Within ML-r2SCAN+rVV10 with HSE06 band edges, Pb(111) on a KCl(001) substrate is found to have an electron barrier of 2.89 eV. Within ML-r2SCAN+U and HSE06, CoV2TeO7 (P-1) is found to have a static permittivity of 12.7. Within ML-DFT-r2SCAN, amorphous Hf67Al17B16 (remark: a learned potential made the glass; the modulus is about 15% above a fully relaxed glass's) is found to have a Young's modulus of 121 GPa. AlSn15O32 (Fmmm) was studied in ML-DFT-PBEsol, where its bulk modulus equals 196 GPa. Na2Cd3(P2O7)2 (P-1) was studied in ML-DFT-r2SCAN, where its static permittivity equals 8.3. the NiSi2(110)/1L GaSe contact was studied in ML-r2SCAN+rVV10, where its unrelaxed work of separation equals 0.33 J/m². HfScMnCo (F-43m) was studied in ML-DFT-r2SCAN, where its predicted band gap equals 0.00 eV. SrSnO3/CaZr0.75Ti0.25O3 on KNbO3(001) was studied in an ML model of a dielectric-dependent hybrid with spin–orbit coupling (remark: this method failed a lab check), where its electron barrier from the first layer into the second equals 0.87 eV. PdCoO2 on c-BN(110) was studied in ML-r2SCAN with HSE06 band edges (remark: this method failed a lab check), where its electron barrier equals 4.43 eV. Within ML-r2SCAN+rVV10 with HSE06 band edges, a FeSe2(010)/CaCrO4(110) junction, fit 3 is found to have a valence offset (film less substrate) of 2.80 eV. Au5Hf2Ta3Ir10 (R3m) was studied in ML-DFT-r2SCAN, where its predicted band gap equals 0.00 eV. Within ML-r2SCAN+D3, a-Te0.17Se0.83 (remark: a learned potential made the glass) is found to have a formation energy of 0.09 eV/atom. Within ML-DFT-r2SCAN, Sr4La2RuSbO12 (C2/m) is found to have a hole mass of 6.3 m_e. (Y,Al)Ox-inserted amorphous SiO2/HfO2 (inserted cations: 75% Y, 25% Al) was studied in ML-DFT-r2SCAN (remark: a learned potential made the glass; this method failed a lab check; the HfO2 is largely crystalline), where its threshold shift equals -0.288 V. Within ML-r2SCAN+D3, a-Ge0.07As0.17Te0.29Se0.47 (remark: a learned potential made the glass) is found to have a formation energy of 0.00 eV/atom. Within ML-DFT-r2SCAN, lithium rubidium sulfate (P21/c) is found to have an electronic permittivity of 2.22. a-Lu0.52Zn0.09N0.39 was studied in ML-DFT-r2SCAN (remark: a learned potential made the glass), where its formation energy equals -1.38 eV/atom. Ba0.5Pb0.5Hf0.25Sn0.75O3/LaYO3, strained to BaSn0.5Ti0.5O3 (001) was studied in an ML model of a dielectric-dependent hybrid with spin–orbit coupling (remark: this method failed a lab check), where its hole barrier from the first layer into the second equals 0.03 eV. Within ML-DFT-HSE06, the (111) surface plane of GdBi2O4H (P4/mmm) (from the bulk band edges) is found to have an ionization potential of 5.28 eV. Within ML-HSE06 with spin–orbit coupling, In0.3125Ga0.6875As0.3125P0.6875/GaAsP (68.75% P), strained to Ge (110) (remark: this method failed a lab check) is found to have a hole barrier from the first layer into the second of -0.06 eV. Within ML-DFT-r2SCAN, amorphous Ni0.62Fe0.17Si0.08P0.13 alloy (remark: a learned potential made the glass) is found to have a formation energy of -0.24 eV/atom. amorphous Zr89Al11 oxide was studied in ML-r2SCAN+rVV10 (remark: a learned potential made the glass), where its formation energy equals -3.62 eV/atom. Within ML-DFT-r2SCAN, ordered Mg0.5Zn0.5AlF5 (P-1) is found to have a hole mass of 9.8 m_e. a-W0.57La0.43O2.35 was studied in ML-r2SCAN+rVV10 (remark: a learned potential made the glass), where its Young's modulus equals 48.4 GPa. Fe4Ru5Pt4 (Amm2) was studied in ML-DFT-r2SCAN, where its bulk modulus equals 248 GPa. Within ML-r2SCAN with HSE06 band edges, CrP2 deposited on InP(110) (remark: this method failed a lab check) is found to have an electron barrier of 0.31 eV. the NiSi2(110)/1L MoS2 contact was studied in ML-r2SCAN+rVV10 with HSE06 band edges (remark: this method failed a lab check), where its electron barrier equals 0.73 eV. CuGaS2(103) with a Cu2ZnGeS4(103) overlayer, fit 2 was studied in ML-r2SCAN+rVV10 (remark: this method failed a lab check), where its work of separation equals 1.82 J/m². The Al(Sn) defect in NASICON-type RbSn2(PO4)3 was studied in ML-r2SCAN with HSE06 band edges (remark: further charges may be stable), where its transition level above valence band (0/-1) equals 1.88 eV. Within ML-r2SCAN+rVV10, quasi-harmonic to first order, AuScTe3 (C2/m) is found to have a mean linear thermal expansion at 300 K by r2SCAN of 13.0 10⁻⁶/K. The (100) surface plane of Fe5Al2B2 (Cmce) was studied in ML-DFT-r2SCAN, where its work function equals 4.38 eV. Within ML-DFT-r2SCAN, FeNi3 (I4/mmm) is found to have a mean linear thermal expansion at 300 K of 10.9 ppm/K.